A fitted model's guesses for materials that may not exist.

AlSbO<sub>4</sub> in Cmm2, (100) slab, from the bulk band edges
functional: ML-r2SCAN
conduction band minimum below the vacuum level: 5.93 eV

CoFeAs4O12 in P1
functional: ML-r2SCAN+U
universal anisotropy factor A<sub>U</sub>: 1.00

Sr<sub>2</sub>AgAu<sub>3</sub>In<sub>4</sub> intermetallic in P-4m2
functional: ML-r2SCAN
reflectivity for light of wavelength 650 nm: 70.6 %

MgY<sub>2</sub>Te<sub>4</sub> (magnesium yttrium telluride) in I-42m
functional: ML-r2SCAN+rVV10
vibrational free energy F<sub>vib</sub> at T = 50 K: 21.4 meV/atom

La<sub>3</sub>ScRh<sub>8</sub> intermetallic in R3m
functional: ML-r2SCAN
reflectivity for light of wavelength 633 nm: 66.3 %

As<sub>2</sub>Se<sub>5</sub> in Fdd2
functional: ML-r2SCAN+rVV10 shifted to the HSE06 gap
direct-transition absorption onset at α = 1 × 10⁴ cm⁻¹: 2.42 eV

ZnTi6Cu2 in C2/m
functional: ML-r2SCAN
DOS at E<sub>F</sub>: 0.75 per eV per atom

ZnCo<sub>3</sub>O<sub>5</sub>F<sub>3</sub> in P-1
functional: ML-r2SCAN+U shifted to the HSE06 gap
direct-transition absorption onset at α = 10 × 10⁴ cm⁻¹: 2.38 eV